Sc2Pt in contact with AlGaN2(000-1) by ML-r²SCAN with HSE06 band edges (remark: this method failed a lab check) → electron barrier height 1.59 eV
RuAl(110) contact to ML GeSe by ML-r²SCAN+rVV10 → unrelaxed W_sep 3.11 J m⁻²